| formula | space group | system | functional | remark | result |
|---|---|---|---|---|---|
| tetragonal NbPd5 | P4/mmm, No. 123 | - | ML-r²SCAN | - | estimated bandgap energy 0.00 eV |
| trigonal FrCsTe6Pt4 | P-3m1, No. 164 | temperature: 300 | ML-r2SCAN+rVV10 | - | Tr(κL)/3 of the isotopically pure material at 300 K (BTE, r2SCAN functional) 0.89 W/m·K |
| a-InGeTe (atomic ratio In:Ge:Te = 7:68:25) | - | - | ML-r2SCAN+rVV10 | a learned potential made the glass | energy of formation ΔEf 0.10 eV per atom |
| rhombohedral La6CuSb3Ir3Pt13 | R3, No. 146 | - | ML-r²SCAN | - | ΔEf -0.90 eV per atom |
| triclinic Hf7Ru(P2O7)8 | P1, No. 1 | - | ML-r²SCAN | - | effective mass (holes) 34 m0 |
| rhombohedral Sc2TeSe2 | R-3m, No. 166 | - | ML-r2SCAN+D4 | - | shear modulus μ 19.0 GPa |
| hexagonal Hf3Al3C5(0001)/cubic CaO(100) interface, coincidence cell 2 | - | - | ML-r2SCAN+rVV10 | this method failed a lab check | work of separation 1.09 J/m2 |
| Bi(0001) on ZrSi(210) (FeB structure) | - | - | ML-r2SCAN+rVV10 | this method failed a lab check | work of separation 0.88 J/m2 |
| monolayer WSi2N4 on Ru(10-11) | - | - | ML-r2SCAN+rVV10 | - | unrelaxed work of adhesion 0.61 J/m2 |
| SnO2 | P-62c | (10-10) surface | ML-r²SCAN | - | E_surf 1.13 J/m2 |
| hexagonal HfV4S8 | P63/mmc, No. 194 | - | ML-r2SCAN and r2SCAN+rVV10 | - | total (electronic + ionic) dielectric constant 19.0 |
| monoclinic Nd2PaAs4Se3 | P2/m, No. 10 | - | ML-r2SCAN+rVV10 | 4f levels left out | estimated bandgap energy 0.00 eV |
| monoclinic RbNa2VO4 | P21/m, No. 11 | - | ML-r2SCAN+U | - | shear modulus μ 21.2 GPa |
| tetragonal ordered BaZr0.75Ti0.25O3 | I4mm, No. 107 | - | ML-r2SCAN+rVV10 | - | ΔEf -3.61 eV per atom |
| Mg(0001)/diamond-structured C(110) | - | - | ML-r2SCAN+rVV10 | this method failed a lab check | work of separation 3.18 J/m2 |
| triclinic Ru3PtS8F48 | P-1, No. 2 | - | ML-r2SCAN+rVV10 | - | shear modulus μ 6.5 GPa |
| monoclinic Cd2PdNpO6 | C2/m, No. 12 | - | ML-r²SCAN | - | electron effective mass 3.0 m0 |
| P4/mmm NbRu(101) on P63/mmc MoSe2(0001), fit 2 | - | - | ML-r2SCAN+rVV10 | this method failed a lab check | work of separation 1.35 J/m2 |
| triclinic Y3Lu3Zn10O24 | P1, No. 1 | - | ML-r2SCAN+U | - | bulk modulus B 140 GPa |
| largely disordered Be3Pt on top of amorphous HfSiO4 | - | - | ML-r²SCAN | a learned potential made the glass | unrelaxed W_sep 2.37 J/m2 |
| BaBi3 | Pm-3m | - | ML-r²SCAN | - | electron-phonon resistivity at 300 K 56 μΩ·cm |
| orthorhombic Sr8Zr2Ga19Fe19Co2Sb21S8 | Imm2, No. 44 | - | ML-r²SCAN | - | ΔEf -0.49 eV per atom |
| tetragonal Nb2Ni(1 1 1) | I4/mcm, No. 140 | - | ML-RPBE | - | DFT (RPBE) adsorption energy for H* -0.84 eV |
| cubic BiAs3O6 | P4332, No. 212 | - | ML-r2SCAN and r2SCAN+rVV10 | - | total (electronic + ionic) dielectric constant 10.4 |
| tetragonal PbCu2O4(2 1 0) | P42/mmc, No. 131 | - | ML-GGA-PBEsol | - | E_surf 0.76 J/m2 |
| RhAuGa3 | Pbcm | - | ML-r²SCAN | - | estimated bandgap energy 0.00 eV |
| Al(001)/TaSi2(0001) | - | - | ML-r2SCAN+rVV10 | this method failed a lab check | work of separation 3.12 J/m2 |
| HfRh3/AlN(0001) Schottky junction | - | - | ML-r2SCAN with HSE06 band edges | this method failed a lab check | n-type barrier height 3.06 eV |
| Sr5(AsO4)3F | P63/m | F migration by the vacancy mechanism, charge: -1, path: the easiest | ML-r2SCAN on a learned potential's paths | - | migration barrier 0.55 eV |
| orthorhombic KAlVF6(0 1 0) | Imma, No. 74 | from the bulk band edges | ML-HSE | - | valence band maximum below the vacuum level 4.24 eV |
| hexagonal Ag2Al4O7 | P63/m, No. 176 | - | ML-r²SCAN | - | effective mass (holes) 2.94 m0 |
| monoclinic Mg5Zn4O9 | C2/m, No. 12 | - | ML-r2SCAN and HSE06 | - | total (electronic + ionic) dielectric constant 14.2 |